Estimates, from a fitted model

Columns: ML-estimated melting point [K]; ML-estimated volume per atom [Å³]
CdBr₁₄ (P3m1, no. 156): 321 34.2
Pt₅Y₃: 2130 19.00
Eu2Zn17: 1075 16.74
PSrTe3: 1046 32.5
MnCo₂: 1659 12.06
Ag₂NaAlF₆: 955 12.41
Na₀.₆Ge₁.₇Si₀.₃Bi₂: 600 28.5
Rh₃Si: 1742 13.26
K₂AgCl₃ (Pnma, no. 62): 729 27.5
Li3Hg2: 685 18.06
SnRuSe: 1383 19.30
CuAl₂Se₃Br: 1188 24.3
Be3P2: 1981 12.79
K₃Cr₂Cl₉: 908 25.4
Na₈SnO₆: 1362 13.44
nitrogen trichloride: 192 25.0
TlTe₂Br₅: 539 33.6
Na(CoSe)₂: 1143 18.60
oxygen monofluoride: 105 14.72
In₂PbO₄: 1573 14.34
BaNiP₂: 1471 21.9
SiH9Pd4Cl2: 551 11.35
Cr₅Ga₃: 1417 13.29
Cu₃Rh: 1333 12.30